ML estimates for materials that may not exist

| Formula | Symmetry | Functional | Net magnetic moment [μB/atom] |
|---|---|---|---|
| Ca<sub>2</sub>MgRh<sub>3</sub> | Cmmm | ML-r²SCAN | 0.001 |
| Ba<sub>2</sub>MgCr<sub>6</sub>Os<sub>3</sub>W<sub>3</sub> | Fm-3m | ML-r²SCAN | 0.001 |
| RbBa₃USe₆S₃ | P4mm | ML-r2SCAN+rVV10 | 0.001 |
| Ga2MnCo3 | P63/mmc | ML-r²SCAN | 1.202 |
| Ce<sub>3</sub>Mg<sub>15</sub>Bi<sub>2</sub>Ir<sub>8</sub>Pt<sub>12</sub>O<sub>40</sub> | R-3m | ML-r²SCAN | 0.002 |
| Fe2SeS2O12 | P21/c | ML-HSE | 0.000 |
| LaAg<sub>5</sub>In<sub>2</sub> | C2/m | ML-GGA-PBEsol | 0.000 |
| YScAs2Se3O3 | P2/c | ML-r2SCAN+rVV10 | 0.000 |
| Hf<sub>2</sub>VO<sub>5</sub> | C2/c | ML-r2SCAN+U+rVV10 | 0.000 |
| Ba<sub>3</sub>SnCl<sub>2</sub> | Immm | ML-r2SCAN+rVV10 | 0.000 |
| Mg<sub>2</sub>SnF<sub>6</sub> | P-31m | ML-r2SCAN+U+rVV10 | 0.000 |
| La<sub>3</sub>Ag<sub>3</sub>Au<sub>8</sub> | Immm | ML-r2SCAN+rVV10 | 0.000 |
| Ca6MnO8 | Fm-3m | ML-r²SCAN | 0.001 |
| Ag<sub>2</sub>NiIn<sub>2</sub>O<sub>5</sub> | C2/c | ML-r²SCAN | 0.000 |
| Ca3Mn3Co3NiGe12 | I-4m2 | ML-r²SCAN | 0.001 |
| BaSr<sub>2</sub>In<sub>4</sub>Te<sub>12</sub>Pb<sub>3</sub> | P4/nmm | ML-r2SCAN+rVV10 | 0.000 |
| Na2Nb4O11 | C2/m | ML-r2SCAN+D4 | 0.000 |
| Ca3Mn13CoBO19 | Pnma | ML-r2SCAN+U | 0.001 |
| Hf10Y6C15 | Im-3m | ML-r²SCAN | 0.000 |
| HfTe<sub>4</sub> | P2<sub>1</sub>/m | ML-r2SCAN+rVV10 | 0.000 |
| Rb<sub>2</sub>Si<sub>2</sub>Ge<sub>2</sub>O<sub>7</sub> | P-3m1 | ML-r2SCAN+rVV10 | 0.000 |
| BaCdS<sub>2</sub> | Pnma | ML-r²SCAN | 0.000 |
| copper(II) chromate (CuCrO<sub>4</sub>) | P2<sub>1</sub>/m | ML-r2SCAN+U+rVV10 | 0.001 |
| Hf<sub>12</sub>Mo<sub>4</sub>O<sub>15</sub> | P4/mmm | ML-r²SCAN | 0.000 |